Neural-network predictions for real and hypothetical materials

* Li3Ni4Si2 (P-3m1): ML-DFT-r2SCAN ωp 5.06 eV